Values estimated by a neural network for possibly hypothetical materials (not calculations):

AuCoGa2 [Cmcm] by ML-r2SCAN -> formation energy -0.10 eV/atom